Surrogate-model predictions

wurtzite GaN, Y_Ga-Be_i pair by surrogate HSE06 -> stabilization energy of the pair in Y_Ga(0) + Be_i(+2) → Y_Ga–Be_i(+2) 0.37 eV
HfZrO4 (Pc), B_Zr-La_Hf complex, an ordered alloy by surrogate HSE06 -> complex binding energy for total charge 0 1.68 eV
fluorite CaF2, B_Ca-Be_i complex by ML-estimated HSE06 (remark: shallow levels aren't counted) -> thermodynamic +1/-1 level above the valence band 7.84 eV
2H-WSe2, Ge occupying one W site immediately neighbouring the P-on-Se substitution by ML-estimated HSE06 (remark: shallow levels aren't counted) -> E_C − ε(-1/-2) 0.53 eV
cubic BN, Ca interstitial [+2] by ML-predicted HSE06 -> long-range migration barrier 2.04 eV
zinc-blende CdTe, F_Te-I_Te complex by ML-predicted HSE06 -> binding energy for F_Te(+1) + I_Te(+1) → F_Te–I_Te(+2) -0.02 eV
rock-salt MgO, Mn_Mg substitution beside a Cd atom occupying a Mg site by estimated HSE06 -> defect-pair binding energy for Cd_Mg(+1) + Mn_Mg(+2) → Cd_Mg–Mn_Mg(+3) -0.44 eV
monoclinic Ga2O3, complex of Al in place of one Ga atom and an As_Ga substitution by surrogate HSE06 -> neutral complex dissociation energy 0 eV
Si-I, complex of the O-on-Si substitution and substitutional In on the Si site at nearest-neighbour separation by ML-HSE06 (remark: shallow levels aren't counted) -> +1/0 level below the conduction band minimum 0.47 eV
wurtzite AlN, nearest-neighbor pair of K at an Al site and Ca at an Al site by ML-HSE06 -> pair binding energy at total charge -2 -0.05 eV
C (Fd-3m), As_C-Mn_i pair by surrogate HSE06 -> binding energy (positive if they attract) (Fermi level at mid-gap) -0.5 eV
diamond-cubic Ge (Fd-3m), nearest-neighbour configuration of the N_i defect and one S atom in place of a host Ge atom by estimated HSE06 -> binding energy with the Fermi level at mid-gap 1.51 eV
HfO2 (Pca21), In at a Hf site beside Al at a Hf site by ML-estimated HSE06 -> binding energy (Fermi level at the host's own trapped hole's level) 1.09 eV
ZB GaAs, As on Ga's site next to a vacancy of As by ML-HSE06 -> binding energy (positive if they attract) (As_Ga(+1) + v_As(+1) → As_Ga–v_As(+2)) 0.97 eV
zinc-blende ZnTe, +3 state of the B interstitial by ML-estimated r2SCAN -> rate-limiting migration barrier 0.95 eV
2H-MoS2, Te occupying one S site immediately neighbouring Al substituting for Mo by estimated HSE06 (remark: shallow levels aren't counted) -> energy of the 0/-1 transition above the valence band top 0.21 eV
YF3, Br atom at an interstitial site carrying total charge -1, orthorhombic by ML-predicted r2SCAN -> energy barrier for diffusion (excluding formation) 0.85 eV
garnet Y3Al5O12, S_O-V_O pair [0] by ML-predicted r2SCAN -> migration energy 3.67 eV
4H-SiC (P63mc), O atom occupying a C site next to a Co_i interstitial by ML-estimated HSE06 (remark: shallow levels aren't counted) -> transition level above valence band (0/-1) 3.1 eV
GaSb, Pt atom at an interstitial site [0], zinc-blende by estimated HSE06 -> activation energy for migration 0.54 eV
SnO (P4/nmm), Hf interstitial in charge state +1, tetragonal by ML-HSE06 -> energy barrier for diffusion (excluding formation) 1.29 eV
monoclinic ZrO2, Ti occupying one Zr site as a nearest neighbour of Ba occupying one Zr site by surrogate HSE06 (remark: shallow levels aren't counted) -> ε(0/-2) above the valence band maximum 1.75 eV
wurtzite ZnO (P63mc), nearest-neighbour configuration of the C_O substitutional defect and Ga on the Zn sublattice by estimated HSE06 (remark: shallow levels aren't counted) -> +3/+1 level, VBM-referenced 0.22 eV
TiC (Fm-3m), C-site Ta with an adjacent C vacancy, rock-salt by estimated r2SCAN -> diffusion barrier 5.2 eV
α-quartz SiO2, Li on the Si sublattice and the C-on-Si substitution on neighbouring sites by surrogate HSE06 (remark: shallow levels aren't counted) -> transition level above valence band (+2/+1) 0.53 eV
β-Si3N4, nearest-neighbor pair of a Na_i interstitial and substitutional Sc on the Si sublattice by ML-predicted HSE06 (remark: shallow levels aren't counted) -> transition level above valence band (+1/0) 0.09 eV
TiSi2 (Fddd), Y_Si bound to a nearest-neighbour Si vacancy, C54 by ML-predicted r2SCAN -> migration barrier 1.97 eV
θ-Al2O3, Te_O-V_Al pair by surrogate HSE06 (remark: shallow levels aren't counted) -> position of the -1/-2 level above the VBM 3.71 eV
fluorite-type CoSi2, vacancy-assisted C on Si sites (with V_Si) by surrogate r2SCAN -> migration barrier 1.86 eV
zircon-type HfSiO4, nearest-neighbor pair of a V_Hf vacancy and a C atom occupying a Si site by estimated HSE06 -> binding energy associated with C_Si(-2) + v_Hf(-4) → C_Si–v_Hf(-6) -1.54 eV
SnO2 (P42/mnm), Pd interstitial with charge +1, rutile by estimated r2SCAN -> migration barrier 0.39 eV
bixbyite In2O3, S_O-Zn_In pair by estimated HSE06 -> energy lowering upon pairing, S_O(+4) + Zn_In(+1) → S_O–Zn_In(+5) 3.9 eV